triclinic Ge4Mo6W5Se30 (space group P-1) | ML-r2SCAN meta-GGA | estimated Eg 0.80 eV
ScPd3(110)/Mg(10-10) stack | ML-r²SCAN+rVV10 (remark: this method failed a lab check) | work per unit area to separate the interface into two free surfaces 3.22 J/m^2
rhombohedral Ba2Sc6As2Pb5O13(0001) surface (space group R-3m) | ML-r2SCAN meta-GGA | ionisation energy 3.15 eV
Zr2Pd on c-BN(001) | ML-r2SCAN meta-GGA | specific interfacial energy 2.42 J/m^2
orthorhombic CsCdP3O9 (space group Pnma), cesium on the cadmium site (Cs_Cd) | ML-DD-RSH-CAM (remark: further charges may be stable) | trap level Et − Ev (0/-1) 2.90 eV
glassy B0.54Si0.39K0.07O1.625 | ML-r²SCAN+rVV10 (remark: a learned potential made the glass) | material density 2.05 g/cm^3
cubic barium magnesium tungstate (space group Fm-3m), hafnium-for-barium substitution (Hf_Ba) | ML-DD-RSH-CAM (remark: further charges may be stable) | trap level Et − Ev (+1/0) 4.94 eV
LaBi(100) on a WO3(001) substrate | ML-r²SCAN+rVV10 with HSE06 band edges (remark: this method failed a lab check) | n-SBH -0.68 eV
glassy Ge35S35Sb30 | ML-r2SCAN meta-GGA (remark: a learned potential made the glass) | static k value 24.5
monoclinic BaSrNi(10-1) surface (space group P2_1/m) | ML-r²SCAN+rVV10 | vacuum work function 2.47 eV
DySbTe2Se3S (space group C2/m) | ML-r²SCAN+rVV10 | average lattice thermal conductivity κL at 300 K without isotope scattering (Boltzmann transport equation, r2SCAN) 1.17 W/mK
glassy In0.49W0.28Si0.23O2.035 | ML-r²SCAN+rVV10 (remark: a learned potential made the glass) | Young modulus 69 GPa
Td-MoTe2/1L-SnS2 | ML-r²SCAN+rVV10 with HSE06 band edges (remark: this method failed a lab check) | n-SBH 0.27 eV
CuZn(110)/Sc2Si2O7(110) (thortveitite type) | ML-r²SCAN+rVV10 with HSE06 band edges | n-SBH 1.94 eV
amorphous Sn91Gd9 oxide | ML-HSE06 hybrid DFT (remark: a learned potential made the glass) | estimated energy gap including band tails 3.44 eV
orthorhombic Y3Zn3AgPd2Pt (space group Cmmm) | ML-r2SCAN meta-GGA | plasma frequency 4.09 eV